Learned estimates of DFT results (not simulated directly):

ML-r2SCAN run on samarium scandium aluminum oxide (Sm₂ScAlO₆) (P2₁/c), (001) surface finished: specific surface energy = 1.60 J/m²
ML-r2SCAN run on indium cobalt technetium nitride (In₁₂Co₃Tc₆N₁₇) (P3m1), (01-11) surface finished: specific surface energy = 1.00 J/m²
ML-r2SCAN run on Rb₉B₂N₈ (P-6m2), (20-29) surface finished: specific surface energy = 0.19 J/m²
ML-r2SCAN run on Sr-Mg-Zn compound SrMg₄Zn (Pmma), (101) surface finished: specific surface energy = 0.71 J/m²
ML-LDA run on gallium silicide (GaSi) (Pnma), (011) surface finished: specific surface energy = 0.97 J/m²
ML-r2SCAN run on Ta-Ga-Pt-Au compound TaGaPt₁₂Au₆ (Cmmm), (131) surface finished: specific surface energy = 1.46 J/m²
ML-r2SCAN run on barium scandium bismuth oxide (BaSc₂Bi₂O) (P4/mmm), (112) surface finished: specific surface energy = 0.63 J/m²
ML-r2SCAN run on zirconium palladium tin antimonide (Zr₄Pd₄Sn₃Sb) (P-43m), (331) surface finished: specific surface energy = 1.62 J/m²